Sr₂O(O₃) (P4₂, tetragonal) | ML-r²SCAN, quasi-harmonic to first order | direction-averaged linear expansion coefficient αL(300 K) computed with the r2SCAN functional 16.2 ×10⁻⁶ K⁻¹
BaCuV₂O₇ (Pnma, orthorhombic) | ML-DFT-r2SCAN | average linear thermal expansivity at T = 300 K 9.6 ×10⁻⁶ K⁻¹
Ta2W4PdAu (Pmma) | ML-r²SCAN, quasi-harmonic to first order | direction-averaged linear expansion coefficient αL(300 K) computed with the r2SCAN functional 6.2 ×10⁻⁶ K⁻¹
Ca₄Ti₃Si₄B₂Mo₄C₂ (P4/mmm, tetragonal) | ML-r²SCAN, quasi-harmonic to first order | direction-averaged linear expansion coefficient αL(300 K) computed with the r2SCAN functional 7.8 ×10⁻⁶ K⁻¹
Ni4Sn (Imma) | ML-DFT-r2SCAN | average linear thermal expansivity at T = 300 K 12.8 ×10⁻⁶ K⁻¹
ScTiPt₂ (P1̄, triclinic) | ML-r²SCAN, quasi-harmonic to first order | direction-averaged linear expansion coefficient αL(300 K) computed with the r2SCAN functional 9.7 ×10⁻⁶ K⁻¹
Sc₃Se₄ (I4̄3d, cubic) | ML-r²SCAN+rVV10 | average linear thermal expansivity at T = 300 K 17.3 ×10⁻⁶ K⁻¹
Li₂V₉C₉ (P4₂/mcm, tetragonal) | ML-DFT-r2SCAN | average linear thermal expansivity at T = 300 K 8.2 ×10⁻⁶ K⁻¹